Calculated results with some random noise added

The Sc_Hf-Ti_Hf complex in monoclinic HfO2 (space group P21/c) was studied in approximate HSE06, where its binding energy (positive if they attract) (Sc_Hf(-1) + Ti_Hf(-2) → Sc_Hf–Ti_Hf(-3)) equals -0.34 eV.